a-Al–Hf–Si–O (18.6 at.% Al, 10.2 at.% Hf, 7.7 at.% Si and 63.6 at.% O)
functional: ML-r²SCAN+rVV10
remark: a learned potential made the glass
formation energy: -3.30 eV/atom

a-Si–Al–Ca–O (17.7 at.% Si, 10.4 at.% Al, 10.4 at.% Ca and 61.5 at.% O)
functional: ML-r²SCAN+rVV10
remark: a learned potential made the glass
formation energy: -3.17 eV/atom

a-SiPOH (atomic ratio Si:P:O:H = 62:14:8:16, 2.462 g/cc)
functional: ML-r²SCAN+rVV10
remark: a learned potential made the glass
formation energy: -0.11 eV/atom

a-SiCN:H (29 at.% Si, 24 at.% C, 37 at.% N and 10 at.% H, 2.798 g/cc)
functional: ML-r²SCAN+rVV10
remark: a learned potential made the glass
formation energy: -0.50 eV/atom

amorphous Ni67Y17Al16 oxynitride with 17% N
functional: ML-r²SCAN+rVV10
remark: a learned potential made the glass
formation energy: -1.98 eV/atom

a-SiTeSe (atomic ratio Si:Te:Se = 49:28:23)
functional: ML-r²SCAN+rVV10
remark: a learned potential made the glass
formation energy: -0.07 eV/atom

a-TiSiAsS (atomic ratio Ti:Si:As:S = 11:54:10:25)
functional: ML-r²SCAN+rVV10
remark: a learned potential made the glass
formation energy: -0.28 eV/atom

a-SiTeSe (atomic ratio Si:Te:Se = 10:6:84)
functional: ML-r²SCAN+rVV10
remark: a learned potential made the glass
formation energy: -0.04 eV/atom

a-TiBN (atomic ratio Ti:B:N = 75:6:19, 2.589 g/cc)
functional: ML-r²SCAN+rVV10
remark: a learned potential made the glass
formation energy: -0.56 eV/atom

a-CoFeSiB (atomic ratio Co:Fe:Si:B = 30:8:19:43)
functional: ML-r2SCAN
remark: a learned potential made the glass
formation energy: -0.05 eV/atom

a-Sn–B–Y–In–O (20.5 at.% Sn, 8.3 at.% B, 6.1 at.% Y, 1.1 at.% In and 64.1 at.% O)
functional: ML-r²SCAN+rVV10
remark: a learned potential made the glass
formation energy: -2.24 eV/atom

a-SbBSe (atomic ratio Sb:B:Se = 13:24:63)
functional: ML-r²SCAN+rVV10
remark: a learned potential made the glass
formation energy: -0.27 eV/atom